These calculated values have been blurred a little, so none is exact

| compound | space group | case | theory | remark | result |
|---|---|---|---|---|---|
| 4H-SiC | - | substitutional B on the Si site paired with substitutional Cl on the C site | approximate HSE | - | pairing energy (B_{Si}⁻ + Cl_{C}⁰ -> (B_{Si}-Cl_{C})⁻, isolated defects minus complex) 1.71 eV |
| α-quartz SiO₂ | - | substitutional N on the O site paired with a Li interstitial | approximate HSE | - | pairing energy (N_{O}⁻ + Liᵢ⁺ -> (N_{O}-Liᵢ)⁰, isolated defects minus complex) 1.6 eV |
| C | Fd-3m, #227 | As–vacancy pair | approximate HSE | - | pairing energy (As_{C}⁺ + V_{C}⁻ -> (As_{C}-V_{C})⁰, isolated defects minus complex) 7.38 eV |
| diamond cubic Si | - | substitutional Ge dopant paired with a substitutional P dopant | approximate HSE | - | pairing energy (neutral pair from neutral constituents, isolated defects minus complex) -0.24 eV |
| beta-Si3N4 | P63/m | Ge on Si's site next to a vacancy of Si | approximate HSE | Ge_Si–v_Si can rearrange into a lower defect; v_Si can rearrange into a lower defect | pairing energy (neutral pair from neutral constituents, isolated defects minus complex) 0.46 eV |
| wurtzite ZnO | P63mc | Al on Zn's site next to Si on Zn's site | approximate HSE | - | pairing energy (neutral pair from neutral constituents, isolated defects minus complex) -1.06 eV |
| m-HfO₂ | - | substitutional C on the O site paired with substitutional Si on the Hf site | approximate HSE | - | pairing energy (C_{O}⁴⁺ + Si_{Hf}⁰ -> (C_{O}-Si_{Hf})⁴⁺, isolated defects minus complex) 3.24 eV |
| HfZrO₄ | Pc, #7 | substitutional Ga on the Hf site paired with substitutional Mg on the Hf site, ordered alloy structure | approximate HSE | the host may rearrange around Ga_Hf–Mg_Hf(+2); the host may rearrange around Ga_Hf(+1); the host may rearrange around Mg_Hf(+1); a lower state of Mg_Hf(+1) may be missing | pairing energy (Ga_{Hf}⁺ + Mg_{Hf}⁺ -> (Ga_{Hf}-Mg_{Hf})²⁺, isolated defects minus complex) 1.01 eV |
| cubic Y₂O₃ | Ia-3, #206 | substitutional Hf on the Y site paired with substitutional Si on the Y site | approximate HSE | - | pairing energy (Hf_{Y}⁺ + Si_{Y}⁺ -> (Hf_{Y}-Si_{Y})²⁺, isolated defects minus complex) 0.27 eV |
| m-ZrO₂ | - | substitutional La on the Zr site paired with substitutional Mg on the Zr site | approximate HSE | - | pairing energy (EF = Ev + Eg/2, isolated defects minus complex) 0.49 eV |
| monoclinic Ga₂O₃ | - | substitutional Li on the Ga site paired with substitutional Zn on the Ga site | approximate HSE | - | pairing energy (neutral pair from neutral constituents, isolated defects minus complex) 1.38 eV |
| zinc-blende GaAs | F-43m | C on As's site next to Se on As's site | approximate HSE | - | pairing energy (neutral pair from neutral constituents, isolated defects minus complex) 1.85 eV |